# Predictions of a model fitted to DFT for materials that may not exist (not calculations)

| compound | functional | W_ad (unrelaxed) [J m⁻²] |
|---|---|---|
| PdBi2/1L SnS2 | ML-r2SCAN+rVV10 | 0.43 |
| Td-WTe2/1L BiOBr | ML-r2SCAN+rVV10 | 0.21 |